Neural-network predictions for real and hypothetical materials (not simulated directly).

Calculations on the Se vacancy (VSe) in LiIrSe2 (P-3m1) with ML-HSE06 (remark: further charges may be stable) yield a transition level above valence band (+1/0) of 0.3 eV.